K3DyTi3O8(OH)2 in No. 62 / ML-DFT-r2SCAN (remark: 4f levels left out) / estimated band gap: 3.36 eV